These calculated values have been blurred a little, so none is exact.

Here the p-type SBH for AlGaN₂ (101̄0) with a VB overlayer (remark: this method failed its lab check) is given by approximate r2SCAN with HSE06 band edges as about 2.1 eV.
For a system consisting of TaTe₄ (100)/rhombohedral InSe (0001) (remark: this method failed a lab check: a barrier's change between two metals on one substrate), the approximate r2SCAN+rVV10 with HSE06 band edges p-type SBH is 0.9 eV.
Approximate r2SCAN+rVV10 with HSE06 band edges p-type SBH for Tm (101̄0)/LiH (100) (remark: this method failed a lab check: a barrier's change between two metals on one substrate; 4f levels left out): about 2.8 eV.
Applied to Si (100) with an Er₃Si₅ overlayer, with Mg segregated at the interface (remark: this method failed its lab check; 4f levels left out), approximate r2SCAN with HSE06 band edges gives the p-type SBH as 1.4 eV.
Property: p-type SBH; system: Si (100) with a Sr overlayer; approximate r2SCAN with HSE06 band edges value: about 0.7 eV.
For AlGaN₂ (0001) with a Re overlayer (remark: this method failed its lab check), the p-type SBH expected from approximate r2SCAN with HSE06 band edges is 2.4 eV.
This section concerns H-terminated diamond (111) with a Hf overlayer (remark: this method failed its lab check), whose p-type SBH in approximate r2SCAN with HSE06 band edges is about 0.7 eV.
Approximate r2SCAN with HSE06 band edges | AlSb (001) with an Er overlayer (remark: this method failed a lab check: a barrier's change between two contacts on one III–V crystal; this method failed a lab check: a barrier's change between two nitrides or other such compounds on Si or Ge; 4f levels left out) | p-type SBH | 1.20 eV
